Properties predicted by machine learning for materials that may not exist (not first-principles results)

compound, symmetry, case, method, remark, result
triclinic C17H12Cl2P2O2Pb, "P-1, triclinic", -, ML-r²SCAN+rVV10, -, hole mass 7.7 m_e
monoclinic ScNbO4, "C2/c, monoclinic", "(1 1 -1) slab, from the bulk band edges", ML-HSE06 hybrid DFT, -, ionization potential 7.03 eV
hexagonal SrLa3Se4, "P6_3/mmc, hexagonal", "Vac_Sr migration, path: the easiest", ML-r²SCAN+rVV10 on a learned potential's paths, -, migration barrier 1.35 eV
Y2Tc5InSi2, P-1, -, ML-r2SCAN meta-GGA, -, energy of formation -0.46 eV per atom
tetragonal Ru2Ge3, -, "aluminum incorporated on the germanium sublattice, in the growth regime where the defect forms most readily", ML-r²SCAN with HSE06 band edges, further charges may be stable, formation energy with Fermi level in mid gap -0.12 eV
cubic ScNiSb, "F-43m, cubic", selenium incorporated on the antimony sublattice, ML-DD-RSH-CAM, further charges may be stable, transition level above valence band (+1/0) 0.26 eV
melt-quenched amorphous Te72S19Ga9, -, -, ML-r²SCAN with HSE06's shift, a learned potential made the glass; this method failed a lab check, estimated Tauc gap 0.58 eV
AlB12C6N10, Amm2, "(001) surface, from the bulk band edges", ML-HSE06 hybrid DFT, -, ionization potential 5.40 eV
"melt-quenched amorphous Nb2O5–BaO–Bi2O3 (64 mol% Nb2O5, 24.6 mol% BaO, 11.4 mol% Bi2O3)", -, -, ML-r²SCAN with HSE06's shift, a learned potential made the glass; this method failed a lab check, estimated Tauc gap 4.11 eV
orthorhombic SrSbO2F, "Cmcm, orthorhombic", fluorine vacancy defect, ML-HSE06 hybrid DFT, further charges may be stable, transition level above valence band (+1/0) 3.09 eV
MoPt2Si3/6H-SiC(000-1) interface, -, -, ML-r²SCAN with HSE06 band edges, this method failed a lab check, electron barrier 1.06 eV
Re(10-10)/single-layer arsenene junction, -, -, ML-r²SCAN+rVV10, -, unrelaxed work of separation 3.56 J/m²